Surrogate-model predictions

wurtzite AlN, Zr on Al's site next to interstitial Mn by ML-predicted HSE06 (remark: shallow levels aren't counted) → transition level above valence band (+4/+3) 0.18 eV
bixbyite In2O3 in Ia-3, Na_In-Na_i complex by ML-estimated HSE06 → stabilization energy of the pair in Na_In(0) + Na_i(+1) → Na_In–Na_i(+1) 0.57 eV
rhombohedral LaAlO3, interstitial Cl carrying total charge +3 by ML-r2SCAN → migration barrier 1.97 eV
monoclinic HfO2, manganese in place of one hafnium atom beside magnesium in place of one hafnium atom by ML-HSE06 → binding energy with the Fermi level at the conduction band's bottom -1.15 eV
CaF2, interstitial In atom with charge +1, fluorite-type by ML-r2SCAN → migration enthalpy 1.11 eV
α-Ge, Bi_Ge-Te_Ge pair by estimated HSE06 → neutral binding energy 0.33 eV
4H-SiC in P63mc, F_C-C_i complex by ML-HSE06 → charge-neutral pair binding energy 4.99 eV
wurtzite GaN, P_Ga-Ga_i pair by surrogate HSE06 → reaction energy gain for P_Ga(0) + Ga_i(+1) + e⁻ → P_Ga–Ga_i(0) 2.38 eV
zinc-blende InP, complex of carbon on the phosphorus site and scandium replacing an indium atom by ML-predicted HSE06 (remark: shallow levels aren't counted) → transition level for 0/-1 relative to the VBM 0.03 eV
alpha-quartz GeO2, one Ca atom in place of a host Ge atom directly beside La substituting for Ge by estimated HSE06 (remark: shallow levels aren't counted) → transition level for -1/-2 relative to the VBM 3.44 eV
MgO in Fm-3m, Re on Mg's site next to Zn on Mg's site by ML-estimated HSE06 (remark: shallow levels aren't counted) → location of ε(+1/0) above the valence band edge 4.84 eV
hexagonal La2O3, Se_O-H_i complex by estimated HSE06 (remark: shallow levels aren't counted) → +7/+5 charge-state transition energy above the VBM 0.49 eV